Machine-learning estimates for real and hypothetical materials

| compound | symmetry | system | method | valence band maximum below the vacuum level [eV] |
|---|---|---|---|---|
| ZnMnGeSe4 | Pnma | (201) surface | ML-r2SCAN+U+rVV10 | 5.62 |
| NbPtLaO₆ | P2₁/m | (120) surface | ML-DFT (r2SCAN) | 5.56 |